Machine-learning estimates, not calculations

Formula & System & Method & Charge-conserving binding energy for Be_Al(0) + Sc_Al(0) → Be_Al–Sc_Al(0) [eV] \\
\hline
2H-AlN & Be_Al-Sc_Al complex & estimated HSE06 & 0.12 \\